1. Ba3As2S8 (R-3m): ML-r²SCAN+rVV10 volume 26.1 Å3/atom